Estimates, from a fitted model

yeah Cs2I3S2Sb has an ML-estimated melting point of 604 kelvins
Actually the ML-estimated refractive index of Ag2O8S2Sr is 1.7.